Crystal & Symmetry & Method & Remark & Result \\
\hline
Au12HgSn6 & R-3 & ML-r2SCAN+rVV10 & - & plasma frequency 4.5 eV \\
Si3Ge–amorphous Zr0.8Al0.2O1.38N0.35 interface & - & ML-r2SCAN with hybrid band edges & a learned potential made the glass; this method failed a lab check & CBO (insulator relative to the semiconductor) 1.1 eV \\
Er3Si5 on GaN(10-10) & - & ML-r2SCAN meta-GGA & - & specific interfacial energy 0.1 J/m2 \\
SrZn2As2(0001) [P-3m1]/Bi2In4S9(100) [P2_1/m] interface & - & ML-r2SCAN+rVV10 & this method failed a lab check & ideal work of separation 0.4 J/m2 \\